Output of a DFT surrogate for materials that may not exist.

With ML-HSE06 + SOC, we obtain for the Al0.125Ga0.875P0.6875Sb0.3125/SiGe (Ge content 6.25%) heterojunction, pseudomorphic on Si(001) (remark: this method failed a lab check) a conduction band offset of Si0.9375Ge0.0625 with respect to Al0.125Ga0.875P0.6875Sb0.3125 of -0.4 eV. With ML-HSE06 + SOC, we obtain for the Zn0.1875Mg0.8125S0.75Te0.25/AlGaAs (Al content 25%) heterojunction, pseudomorphic on GaAs(001) (remark: this method failed a lab check) a conduction band offset of Al0.25Ga0.75As with respect to Zn0.1875Mg0.8125S0.75Te0.25 of -0.2 eV. With ML-HSE06 + SOC, we obtain for the In0.6875Ga0.3125As0.75P0.25/Al0.125Ga0.875As0.1875Sb0.8125 heterojunction, pseudomorphic on InAs(110) (remark: this method failed a lab check) a conduction band offset of Al0.125Ga0.875As0.1875Sb0.8125 with respect to In0.6875Ga0.3125As0.75P0.25 of 0.8 eV. With ML-HSE06 + SOC, we obtain for the aluminum antimonide/InGaP (In content 43.75%) heterojunction, pseudomorphic on Al0.5Ga0.5As0.75Sb0.25(001) (remark: this method failed a lab check) a conduction band offset of In0.4375Ga0.5625P with respect to AlSb of -0.1 eV. Calculations on the AlAsP (P content 12.5%)/InAlAs (In content 43.75%) heterojunction, pseudomorphic on GaAs(001) with ML-HSE06 + SOC (remark: this method failed a lab check) yield a conduction band offset of In0.4375Al0.5625As with respect to AlAs0.875P0.125 of 0.1 eV. With ML-HSE06 + SOC, we obtain for In0.5625Ga0.4375As0.25P0.75/In0.75Al0.25As on In0.375Al0.625As(110) (remark: this method failed a lab check) a conduction band offset of In0.75Al0.25As with respect to In0.5625Ga0.4375As0.25P0.75 of 0.0 eV. With ML-HSE06 + SOC, we obtain for the HgMgTe (Hg content 50%)/HgMgTe (Hg content 43.75%) heterojunction, pseudomorphic on CdTe(001) (remark: this method failed a lab check) a conduction band offset of Hg0.4375Mg0.5625Te with respect to Hg0.5Mg0.5Te of 0.1 eV. With ML-HSE06 + SOC, we obtain for the InGaAs (In content 50%)/AlGaSb (Al content 31.25%) heterojunction, pseudomorphic on In0.25Al0.75As(001) (remark: this method failed a lab check) a conduction band offset of Al0.3125Ga0.6875Sb with respect to In0.5Ga0.5As of 0.7 eV. Calculations on the InGaAs (In content 56.25%)/InGaAs (In content 93.75%) heterojunction, pseudomorphic on In0.8125Al0.1875As(001) with ML-HSE06 + SOC (remark: this method failed a lab check) yield a conduction band offset of In0.9375Ga0.0625As with respect to In0.5625Ga0.4375As of -0.1 eV. Calculations on In0.6875Ga0.3125As0.75P0.25/In0.5625Ga0.4375As0.8125P0.1875 on InP(001) with ML-HSE06 + SOC (remark: this method failed a lab check) yield a conduction band offset of In0.5625Ga0.4375As0.8125P0.1875 with respect to In0.6875Ga0.3125As0.75P0.25 of 0.0 eV. Calculations on the ZnSTe (Te content 81.25%)/InAsP (P content 81.25%) heterojunction, pseudomorphic on InP(001) with ML-HSE06 + SOC (remark: this method failed a lab check) yield a conduction band offset of InAs0.1875P0.8125 with respect to ZnS0.1875Te0.8125 of -0.9 eV. With ML-HSE06 + SOC, we obtain for Ge0.90625Sn0.09375/Al0.3125Ga0.6875Sb0.6875P0.3125 on GaAs(110) (remark: this method failed a lab check) a conduction band offset of Al0.3125Ga0.6875Sb0.6875P0.3125 with respect to Ge0.90625Sn0.09375 of 0.2 eV.